Approximate values from a learned model

When bilayer ThTe2 is calculated with ML-r2SCAN+rVV10 (remark: this method failed a lab check), the interfacial work of separation is 0.255 J/m².

When bilayer AlS is calculated with ML-r2SCAN+rVV10 (remark: this method failed a lab check), the interfacial work of separation is 0.225 J/m².

When a stack of two TiSi4S2H8O4 monolayers is calculated with ML-r2SCAN+rVV10 (remark: this method failed a lab check), the interfacial work of separation is 0.194 J/m².

When a stack of two LaTe2 monolayers is calculated with ML-r2SCAN+rVV10 (remark: this method failed a lab check), the interfacial work of separation is 0.358 J/m².